Estimates, from a fitted model

For each compound: ML-estimated band gap E_g [eV]; ML-estimated Debye temperature [K]; ML-estimated formation enthalpy [eV/atom]; ML-estimated bulk modulus [GPa]; ML-estimated thermal conductivity k [W/(m K)]
GeTe0.9O0.1 (R3m) | 0.68, 210, -0.26, 36.8, 1.16
Cs₂FeSe₂(H₂Ge)₂ | 1.89, 170, -0.45, 19.5, 0.87
Tb₄TiS₄O₄ | 0.97, 340, -3.03, 101, 1.69
SrTi₀.₉₉Fe₀.₀₁O₃ | 3.11, 520, -3.46, 174, 9.7
MgZnSeN2 (P-3m1) | 2.34, 380, -0.52, 83, 3.92
Cs2OsCl6 (Fm-3m) | 1.75, 120, -1.49, 12.2, 0.73
Nd3ErTa10O31 | 4.01, 440, -3.33, 177, 1.86
Ce₀.₉O₁.₉Sm₀.₁ | 3.18, 450, -3.81, 195, 7.8
GaMgO₂ | 4.44, 560, -2.55, 134, 14.5
F₂ | 6.13, 160, -0.22, 4.01, 2.33
Sr5WS2O14 | 4.26, 350, -2.71, 67, 1.32
Na₂Zn(ZrS₃)₂ | 2.31, 270, -1.58, 41.1, 1.13
Cd₁₂Ge₁₇(B₄S₂₉)₂ | 3.02, 270, -0.58, 41.3, 1.05
Al₀.₆₇Ga₀.₃₃P | 2.43, 490, -0.70, 88, 27.0
EuI₃ (#148) | 1.67, 110, -1.48, 15.2, 0.96
CuO4Pr2Rb | 2.72, 310, -2.71, 88, 1.73